ML estimates for possibly hypothetical materials (not simulated directly)

Q: What does ML-r2SCAN meta-GGA give for the (100) surface of Li2SbS3 (P-1)?
A: The surface formation energy is 0.20 J/m2.

Task: estimate the ML-r2SCAN meta-GGA result for the (100) facet of V₃Hg₂AgBa₂O₁₂ (I4₁/acd).
Answer: surface formation energy 0.58 J/m2